# Learned estimates of DFT results for known or invented materials (not calculations)

| Formula | Symmetry | System | Functional | Remark | Result |
|---|---|---|---|---|---|
| Na2Ti4Ga2RuO16 | P21/c | (010) surface, from the bulk band edges | ML-DFT (r2SCAN) | - | E$_{vac}$ − E$_{VBM}$ 6.58 eV |
| Sr3LaTa4Zn5 | Pmma | - | ML-DFT (r2SCAN) | - | G 26.3 GPa |
| K2SeCl4 | I4/mmm | (101) surface | ML-r2SCAN+rVV10 | - | E$_{vac}$ − E$_{VBM}$ 5.54 eV |
| amorphous Hf77Al12Lu11 oxide | - | - | ML-r2SCAN+rVV10 | a learned potential made the glass | modulus of elasticity 148 GPa |
| Zr4GaPtAu2 | Pmm2 | - | ML-DFT (r2SCAN) | - | intraband plasma frequency 3.02 eV |
| Pd$_2$Si(0001) [P$\bar{6}$2m]/Lu$_2$Si$_2$O$_7$(110) [C2/m] interface | - | - | ML-r2SCAN+rVV10 with HSE06 band edges | this method failed a lab check | n-SBH 2.34 eV |
| W$_2$Ti$_5$ | R$\bar{3}$m, #166 | (0001) facet | ML-DFT (r2SCAN) | - | surface energy γ 2.20 J/m² |
| rhenium in copper at 450 K | - | - | ML-DFT (r2SCAN) | - | GB segregation free energy -0.27 eV |
| ZnNa$_2$GeO$_4$ | I$\bar{4}$, #82 | - | ML-r2SCAN and r2SCAN+rVV10 | - | static k value 6.37 |
| AlNiTa$_3$Ge$_3$ | R3, #146 | (10$\bar{1}$1) facet | ML-RPBE | - | hydrogen adsorption energy calculated with the RPBE functional -0.58 eV |
| Mn$_3$CdCl$_8$ | R$\bar{3}$m, #166 | (01$\bar{1}$1) facet | an ML model of the study of adsorption in HSE06 (starting from r2SCAN's structures) | - | CO adsorption energy (HSE06) -0.22 eV |
| Au$_5$Ti$_2$As$_2$ | Pmc2$_1$, #26 | - | ML-r2SCAN+rVV10 | - | estimated energy gap 0.00 eV |